tetragonal Zn₂Zr (I4/mmm, no. 139) / ML-r²SCAN / plasma frequency ωp 4.61 eV
tetragonal HfSnO₄ (I4₁/amd, no. 141) / ML-r²SCAN / E_f -2.65 eV/atom
orthorhombic CaAlO(BO₃) (Ccc2, no. 37), Ca-site Li / ML-DD-RSH-CAM (remark: further charges may be stable) / (-/0) thermodynamic transition level above the valence band edge 3.48 eV
Al₀.₅₆₂₅Ga₀.₄₃₇₅As/Al₀.₂₅Ga₀.₇₅As₀.₄₃₇₅P₀.₅₆₂₅ heterostructure, strained to GaAs (001) / ML-HSE06 + spin-orbit coupling (remark: this method failed a lab check) / barrier height for holes going from the first layer to the second layer -0.01 eV
Cu₂O (110) on a SnB₃ (010) (Imma) substrate / ML-r2SCAN+rVV10 (remark: this method failed a lab check) / interface separation energy 2.21 J m-2
tetragonal Cu₆BAs (P4/mmm, no. 123) / ML-HSE06 / predicted Eg 0.00 eV
SrLaPt2 (Amm2) / ML-r²SCAN / elastic shear modulus 26.2 GPa
tetragonal Fe₆CoNi₄Pt₇ (P4/mmm, no. 123) / ML-r²SCAN / predicted Eg 0.00 eV
amorphous ZrO₂ with a crystalline ScTaN₂ overlayer, interfacial oxygen 4.5 nm⁻² / ML-r²SCAN (remark: a learned potential made the glass; this method failed a lab check) / effective metal work function 4.06 eV
CaYIr2Si2O2 (P422) / ML-r²SCAN / E_f -2.07 eV/atom
Al₀.₈₁₂₅Ga₀.₁₈₇₅P/GaP heterostructure, strained to GaAs₀.₅₆₂₅P₀.₄₃₇₅ (001) / ML-HSE06 + spin-orbit coupling (remark: this method failed a lab check) / barrier height for electrons going from the first layer to the second layer 0.33 eV
In₀.₁₂₅Ga₀.₈₇₅Sb/In₀.₀₆₂₅Al₀.₅₆₂₅Ga₀.₃₇₅Sb heterostructure, strained to Al₀.₈₁₂₅Ga₀.₁₈₇₅Sb (001) / ML-HSE06 + spin-orbit coupling (remark: this method failed a lab check) / barrier height for electrons going from the first layer to the second layer 0.58 eV